Estimated by a model fitted to DFT

Within ML-HSE06, lithium on the gallium site paired with a W_Ga substitution in zinc-blende GaAs (space group F-43m) (remark: shallow levels aren't counted) is found to have a location of ε(0/-1) above the valence band edge of 0.92 eV.

Within ML-estimated HSE06, one Sn atom in place of a host Ga atom in the first coordination shell of the Co_i defect in wurtzite GaN (remark: shallow levels aren't counted) is found to have a +3/+2 level relative to the VBM of 0.71 eV.

Within estimated HSE06, a nearest-neighbor pair of W in place of one Hf atom and a Sc atom occupying a Hf site in ferroelectric orthorhombic HfO2 (remark: shallow levels aren't counted) is found to have a transition level above valence band (-2/-4) of 5.28 eV.

A Ge atom occupying a Si site next to Sb at a Si site in β-Si3N4 was studied in ML-HSE06 (remark: shallow levels aren't counted), where its thermodynamic charge transition level (+1/-1) from the valence band equals 3.49 eV.

Within ML-HSE06, the Ga_Si-I_O complex in α-quartz SiO2 (remark: shallow levels aren't counted) is found to have a position of the +2/+1 level above the VBM of 0.79 eV.

The Ti-on-Al substitution directly beside the Fe-on-Al substitution in 2H-AlN was studied in surrogate HSE06 (remark: shallow levels aren't counted), where its -1/-2 level relative to the VBM equals 5.47 eV.

The Si monovacancy adjacent to a single La atom replacing Hf in zircon-type HfSiO4 was studied in ML-predicted HSE06 (remark: shallow levels aren't counted), where its +1/0 ionization level above the VBM equals 0.71 eV.

Within ML-HSE06, S at an O site beside N in place of one O atom in Hf0.5Zr0.5O2 in hafnia's polar orthorhombic form, with Hf and Zr in alternate (001) planes (remark: shallow levels aren't counted) is found to have a (+3/+1) level measured from the valence band maximum of 2.01 eV.

Within ML-estimated HSE06, a complex of Ag replacing an Al atom and substitutional Hf on the Al sublattice in θ-Al2O3 (remark: shallow levels aren't counted) is found to have a ε(0/-1) referenced to the valence band edge of 1.81 eV.

Within estimated HSE06, sulfur in place of one silicon atom next to substitutional antimony on the silicon sublattice in SiGe, ordered as zinc blende (the real alloy is random) (remark: shallow levels aren't counted) is found to have a ε(+2/+1) referenced to the valence band edge of 0.36 eV.

Mn replacing an Al atom next to a Si_Al substitution in rhombohedral LaAlO3 (space group R-3c) was studied in ML-estimated HSE06 (remark: shallow levels aren't counted), where its location of ε(+2/+1) above the valence band edge equals 1.64 eV.

Magnesium substituting for boron paired with scandium substituting for boron in h-BN (space group P63/mmc) was studied in surrogate HSE06 (remark: shallow levels aren't counted), where its position of the +1/0 level above the VBM equals 1.4 eV.

Within estimated HSE06, Mo on the Ga sublattice next to substitutional In on the Ga site in zinc-blende GaSb (space group F-43m) (remark: shallow levels aren't counted) is found to have a transition level for 0/-1 relative to the VBM of 0.66 eV.

The Be_Ge-Sc_Ge pair in quartz-type GeO2 was studied in ML-HSE06 (remark: shallow levels aren't counted), where its +1/0 level, VBM-referenced equals 1.11 eV.

The C_Zn-Si_O complex in wurtzite ZnO was studied in ML-predicted HSE06 (remark: shallow levels aren't counted), where its transition level above valence band (+4/+2) equals 0.52 eV.

Substitutional S on the Si site paired with substitutional B on the Si site at nearest-neighbour distance in silicon was studied in ML-HSE06 (remark: shallow levels aren't counted), where its thermodynamic charge transition level (+1/0) from the valence band equals 0.84 eV.

The H_Si-N_C complex in 4H-SiC was studied in estimated HSE06 (remark: shallow levels aren't counted), where its ε(0/-1) − E_V equals 1.15 eV.

Potassium replacing a titanium atom paired with interstitial fluorine in anatase (TiO2) was studied in ML-estimated HSE06 (remark: shallow levels aren't counted), where its E(-2/-4) − E_VBM equals 2.03 eV.

Within ML-HSE06, substitutional Ge on the Si site directly beside a vacancy left by a missing Si atom in sinoite (Si2N2O) (remark: shallow levels aren't counted) is found to have a transition level above valence band (0/-2) of 2.64 eV.

A lithium interstitial beside molybdenum replacing a zinc atom in zinc-blende ZnS was studied in ML-HSE06 (remark: shallow levels aren't counted), where its location of ε(+2/+1) above the valence band edge equals 1.29 eV.

Within ML-HSE06, Li on the Ga sublattice in the first coordination shell of Na on the Ga sublattice in β-Ga2O3 (remark: shallow levels aren't counted) is found to have a 0/-1 charge-state transition energy above the VBM of 1.61 eV.

Within ML-estimated HSE06, the N_O substitutional defect immediately neighbouring Cu at an interstitial site in MgO (space group Fm-3m) (remark: shallow levels aren't counted) is found to have a 0/-2 ionization level above the VBM of 6.36 eV.

Al substituting for In and P occupying one In site on neighbouring sites in zinc-blende InP was studied in ML-HSE06 (remark: shallow levels aren't counted), where its transition level above valence band (+2/+1) equals 0.92 eV.

Be on Sc's site next to interstitial H in bixbyite Sc2O3 was studied in ML-predicted HSE06 (remark: shallow levels aren't counted), where its energy of the +2/+1 transition above the valence band top equals 0.58 eV.